Machine-learning estimates for known or invented materials (not calculations)

When Dy2 In3 Mg3 Sn2 Zr5 (P2/m) is calculated with ML-r²SCAN, the F_vib including zero-point energy at 50 K is 26.2 meV/atom.
When CsBaAs (C2) is calculated with ML-r²SCAN, the F_vib including zero-point energy at 50 K is 11.0 meV/atom.